{"compound": "CdSiN₂", "space_group": "Pna2₁, #33", "method": "ML-r2SCAN meta-GGA", "ε_∞": 5.31}
{"compound": "In₀.₃₁₂₅Al₀.₆₈₇₅As₀.₃₇₅Sb₀.₆₂₅/GaSb heterojunction, pseudomorphic on InAs(110)", "method": "ML-HSE06+SOC", "remark": "this method failed a lab check", "conduction band discontinuity ΔE_c (positive if higher in GaSb) [eV]": -0.19}
{"compound": "amorphous Ge53As35Te12", "method": "ML-r2SCAN meta-GGA", "remark": "a learned potential made the glass", "ε(0)": 24.0}
{"compound": "YHf2Rh3", "space_group": "C2/m", "method": "ML-r2SCAN meta-GGA", "K_0 [GPa]": 149}